Predictions of a model fitted to DFT for real and hypothetical materials (not first-principles results):

Compound  Space group  Theory  Remark  Result
intermetallic Nb3Ru4Zn (101)  P4/mmm, #123  ML-r²SCAN  -  work function 4.16 eV
cubic KCl(110)/cubic SrO(100) heterointerface  -  ML-r²SCAN+rVV10 with HSE06 band edges  -  valence offset (film less substrate) -2.17 eV
interface between RuAl and CdZnTe2(110)  -  ML-r²SCAN  -  interface energy 1.07 J/m²
cubic LiZn(110) on top of tetragonal CuAlS2(101)  -  ML-r²SCAN+rVV10  this method failed a lab check  work of separation 1.26 J/m²